ML-r2SCAN meta-GGA predicts that tantalum magnesium lanthanum oxynitride glass (Ta0.57Mg0.33La0.1O0.952N0.635) (remark: a learned potential made the glass) has an estimated gap with tail states of 2.69 eV.

ML-r²SCAN with hybrid band edges gives 3C-SiC with an a-AlLuO3 overlayer (remark: a learned potential made the glass; this method failed a lab check) an electron barrier of 2.85 eV.

ML-r²SCAN+rVV10 with HSE06 band edges gives the Pb_Bi defect in trigonal Ba1 Bi4 Mg5 (space group P-3m1) (remark: further charges may be stable) a transition level above valence band (0/-1) of 0.00 eV.

ML-r2SCAN meta-GGA predicts that a neutral F vacancy in PuZn5O4F6 (space group Pna21) (F-rich) has a formation energy of 4.34 eV.

ML-HSE06 + spin-orbit coupling gives the GaAs1−xPx (x = 0.125)/Si1−xGex (x = 0.21875) heterojunction on GaAs(001) (remark: this method failed a lab check) a hole barrier from the first layer into the second of -0.07 eV.

ML-r2SCAN meta-GGA gives trigonal As6 Mg3 Mn1 O24 V2 (space group P-31m) an electronic permittivity by r2SCAN of 4.39.

ML-r2SCAN meta-GGA gives orthorhombic Mg1 Po4 Y2 (space group Pnma) (remark: without LO-TO splitting) a highest zone-center phonon frequency of 248 cm⁻¹.

ML-r²SCAN+rVV10 gives rhombohedral Ag3 Nb1 S1 Te3 (space group R3m) (remark: without LO-TO splitting) a highest zone-center phonon frequency of 372 cm⁻¹.